Estimates, from a fitted model

For each compound: ML-estimated highest phonon frequency [cm^-1]; ML-estimated Debye temperature [kelvin]; ML-estimated thermal conductivity λ [W/m·K]; ML-estimated shear modulus [GPa]
SrZrF6 = 610 300 2.2 22.0
Ba2NbN3 = 840 270 2.4 32.6
Dy(HS)3 = 2400 290 1.8 19.8
Y0.9Sc0.1H1.92 = 1200 500 36 56
Tb2TlCo2ClO9 = 840 320 1.5 35.3
MgH4Li2 = 1300 740 6.2 30.5
InAs0.76Sb0.24 = 220 230 8 26.8
Pr6BrN3O4 = 610 300 2.3 45.9